These calculated values have been blurred a little, so none is exact.

The partition energy (inside AlN less inside GaN) for selenium occupying the nitrogen site at the boundary between the AlN layer and the underlying GaN(0001) (2.85×10¹⁴/cm²), according to approximate DFT (r2SCAN), is about 0.93 eV.
Our approximate hybrid DFT (HSE06) estimate of the partition energy (inside Si0.75Ge0.25 less inside Si) for indium substituted for germanium or silicon at the interface of Si₀.₇₅Ge₀.₂₅ grown on Si(110) (1.19×10¹⁴/cm²) (remark: the alloy is an ordered stand-in) is -0.07 eV.
If approximate DFT (r2SCAN) is used for substitutional Zn on the Al or Ga site at the AlAs/GaAs(001) heterointerface (1.56×10¹⁴/cm²), the resulting partition energy (inside AlAs less inside GaAs) is about 0.37 eV.
For the partition energy (inside Si0.5Ge0.5 less inside Si) of nitrogen substituted for germanium or silicon at the interface of Si₀.₅Ge₀.₅ grown on Si(111) (1.95×10¹⁴/cm²) (remark: another sort of site lies lower; the alloy is an ordered stand-in), approximate DFT (r2SCAN) yields 0.07 eV.
System: substitutional B on the Al or Ga site at the AlAs/GaAs(001) heterointerface (1.56×10¹⁴/cm²); functional: approximate hybrid DFT (HSE06); partition energy (inside AlAs less inside GaAs): about 0.33 eV.
Approximate DFT (r2SCAN) partition energy (inside GaP less inside Si) for the GaP/Si(001) heterojunction with Na incorporated interstitially at the interface (1.69×10¹⁴/cm²): 0.1 eV.
Question: For interstitial Cu at the In₀.₂₅Ga₀.₇₅As/GaAs(001) interface (1.56×10¹⁴/cm²), what is the partition energy (inside In0.25Ga0.75As less inside GaAs) in approximate hybrid DFT (HSE06)? Answer: about -0.2 eV.
Our approximate DFT (r2SCAN) estimate of the partition energy (inside Si0.5Ge0.5 less inside Ge) for Al in place of Ge or Si at the interface of Si0.5Ge0.5 on Ge(001) (1.55×10¹⁴ per cm²) (remark: the alloy is an ordered stand-in) is about 0.29 eV.
This section concerns selenium substituted for germanium or silicon at the interface of Si₀.₅Ge₀.₅ grown on Si(110) (1.19×10¹⁴/cm²) (remark: the alloy is an ordered stand-in), whose partition energy (inside Si0.5Ge0.5 less inside Si) in approximate DFT (r2SCAN) is 0.06 eV.
The partition energy (inside Si0.75Ge0.25 less inside Si) obtained with approximate hybrid DFT (HSE06) for Be in place of Ge or Si at the interface of Si0.75Ge0.25 on Si(110) (1.19×10¹⁴ per cm²) (remark: the alloy is an ordered stand-in) is about -0.36 eV.
With exchange and correlation described by approximate hybrid DFT (HSE06), the partition energy (inside Si0.5Ge0.5 less inside Ge) for tellurium replacing germanium or silicon at the interface of Si₀.₅Ge₀.₅ grown on (001)-oriented germanium (1.55×10¹⁴/cm²) (remark: the alloy is an ordered stand-in) is about -0.26 eV.
Question: For Mg in place of Ga or In at the interface of In0.5Ga0.5As on InP(001) (1.43×10¹⁴ per cm²), what is the partition energy (inside In0.5Ga0.5As less inside InP) in approximate DFT (r2SCAN)? Answer: about -0.1 eV.
In the case of boron substituted for germanium or silicon at the interface of Si₀.₅Ge₀.₅ grown on Si(001) (1.69×10¹⁴/cm²) (remark: the alloy is an ordered stand-in), the partition energy (inside Si0.5Ge0.5 less inside Si) from approximate DFT (r2SCAN) is -0.30 eV.
For lead substituted for germanium or silicon at the interface of Si₀.₅Ge₀.₅ grown on Si(111) (1.95×10¹⁴/cm²) (remark: the alloy is an ordered stand-in), we find the approximate DFT (r2SCAN) partition energy (inside Si0.5Ge0.5 less inside Si) to be -0.09 eV.
In the case of interstitial F at the In₀.₂₅Ga₀.₇₅N/GaN(0001) interface (2.85×10¹⁴/cm²), the partition energy (inside In0.25Ga0.75N less inside GaN) from approximate DFT (r2SCAN) is about -0.70 eV.
